Q: What does ML-r2SCAN+U and HSE06 give for AlCrAsO6 in P63mc?
A: The maximum e_31,f is 0.57 C/m².

Task: estimate the ML-r2SCAN+U and HSE06 result for Ta3V3In2I8O8 in I4mm.
Answer: maximum e_31,f 0.118 C/m²